Calculated results with some random noise added

When the Mg-on-Al substitution adjacent to Ca substituting for Al in alpha-Al2O3 (space group R-3c) is calculated with approximate HSE06, the 0/-1 thermodynamic level (from VBM) is 1.33 eV.